Output of a DFT surrogate for possibly hypothetical materials (not first-principles results):

crystal & space group & theory & R at λ = 633 nm [%] \\
\hline
monoclinic Mn1 Ru15 V6 W2 & Pm & ML-r²SCAN & 64.5 \\
tetragonal In3 V7 W10 & I4/mmm & ML-r²SCAN & 56.1 \\
hexagonal Ge4 Ir6 Sc1 & P-6m2 & ML-r²SCAN & 50.5 \\
tetragonal Ag3 Al4 Si1 Sr2 & P-4m2 & ML-r²SCAN & 57.8 \\